Crystal; Method; Remark; low-frequency dielectric constant
amorphous lead-tellurium-selenium (49 at.% Pb, 10 at.% Te and 41 at.% Se); ML-r2SCAN; a learned potential made the glass; 30.0
a-Ti₁₉.₈Y₁₆.₂O₆₄; ML-r2SCAN; a learned potential made the glass; 24.1
a-Al₁₉.₄Hf₁₇.₂O₆₃.₄; ML-r2SCAN; a learned potential made the glass; 13.7
a-Si₁₈.₆La₁₁Mg₈.₃O₆₂; ML-r2SCAN; a learned potential made the glass; 11.3